- Zn0.0625Cd0.4375Mg0.5Se–AlAsSb (Sb fraction 0.875) heterointerface grown on In0.1875Al0.8125Sb(001): ML-HSE06 + spin-orbit coupling (remark: this method failed a lab check) valence-band offset (Zn0.0625Cd0.4375Mg0.5Se minus AlAs0.125Sb0.875) -1.4 eV
- AlSb/AlAs0.875Sb0.125 on Al0.625Ga0.375Sb(001): ML-HSE06 + spin-orbit coupling (remark: this method failed a lab check) valence-band offset (AlSb minus AlAs0.875Sb0.125) 0.2 eV
- HgCdS (Hg fraction 0.4375)–AlGaSb (Al fraction 0.25) heterointerface grown on InP(001): ML-HSE06 + spin-orbit coupling (remark: this method failed a lab check) valence-band offset (Hg0.4375Cd0.5625S minus Al0.25Ga0.75Sb) -1.6 eV
- In0.6875Ga0.3125As0.25P0.75–GaAsSb (Sb fraction 0.25) heterointerface grown on GaSb(001): ML-HSE06 + spin-orbit coupling (remark: this method failed a lab check) valence-band offset (In0.6875Ga0.3125As0.25P0.75 minus GaAs0.75Sb0.25) -0.5 eV
- In0.25Ga0.75As/Zn0.25Mg0.75Se0.75Te0.25 on InP(001): ML-HSE06 + spin-orbit coupling (remark: this method failed a lab check) valence-band offset (In0.25Ga0.75As minus Zn0.25Mg0.75Se0.75Te0.25) 1.1 eV
- Zn0.9375Cd0.0625S0.1875Se0.8125–In0.75Ga0.25As0.4375P0.5625 heterointerface grown on GaAs(001): ML-HSE06 + spin-orbit coupling (remark: this method failed a lab check) valence-band offset (Zn0.9375Cd0.0625S0.1875Se0.8125 minus In0.75Ga0.25As0.4375P0.5625) -0.9 eV
- SiGe (Ge fraction 0.09375)–Si0.0625Ge0.84375Sn0.09375 heterointerface grown on Ge0.9Sn0.1(001): ML-HSE06 + spin-orbit coupling (remark: this method failed a lab check) valence-band offset (Si0.90625Ge0.09375 minus Si0.0625Ge0.84375Sn0.09375) -0.4 eV
- InGaP (In fraction 0.5)–AlAs heterointerface grown on In0.125Al0.875As(001): ML-HSE06 + spin-orbit coupling (remark: this method failed a lab check) valence-band offset (In0.5Ga0.5P minus AlAs) 0.1 eV
- Ge–Ge heterointerface grown on GaAs(001): ML-HSE06 + spin-orbit coupling (remark: this method failed a lab check) valence-band offset (first layer minus the second layer) 0.0 eV
- AlAs0.125P0.75Sb0.125–Ge heterointerface grown on GaAs(001): ML-HSE06 + spin-orbit coupling (remark: this method failed a lab check) valence-band offset (AlAs0.125P0.75Sb0.125 minus Ge) -1.2 eV
- InAs0.5P0.3125Sb0.1875–Al0.125Ga0.875As0.5Sb0.5 heterointerface grown on GaSb(001): ML-HSE06 + spin-orbit coupling (remark: this method failed a lab check) valence-band offset (InAs0.5P0.3125Sb0.1875 minus Al0.125Ga0.875As0.5Sb0.5) -0.3 eV
- GaSb–In0.6875Al0.0625Ga0.25As heterointerface grown on InP(001): ML-HSE06 + spin-orbit coupling (remark: this method failed a lab check) valence-band offset (GaSb minus In0.6875Al0.0625Ga0.25As) 0.8 eV
- InAsP (P fraction 0.8125)–Hg0.375Cd0.625S0.0625Se0.9375 heterointerface grown on GaSb(001): ML-HSE06 + spin-orbit coupling (remark: this method failed a lab check) valence-band offset (InAs0.1875P0.8125 minus Hg0.375Cd0.625S0.0625Se0.9375) 0.3 eV
- In0.75Ga0.25As0.75P0.25–InP heterointerface grown on In0.5Ga0.5As(001): ML-HSE06 + spin-orbit coupling (remark: this method failed a lab check) valence-band offset (In0.75Ga0.25As0.75P0.25 minus InP) 0.4 eV
- SiSn (Sn fraction 0.125)–SiSn (Sn fraction 0.03125) heterointerface grown on Si(001): ML-HSE06 + spin-orbit coupling (remark: this method failed a lab check) valence-band offset (Si0.875Sn0.125 minus Si0.96875Sn0.03125) 0.4 eV
- AlGaAs (Al fraction 0.8125)–Al0.625Ga0.375As0.5625Sb0.4375 heterointerface grown on InP(001): ML-HSE06 + spin-orbit coupling (remark: this method failed a lab check) valence-band offset (Al0.8125Ga0.1875As minus Al0.625Ga0.375As0.5625Sb0.4375) -0.4 eV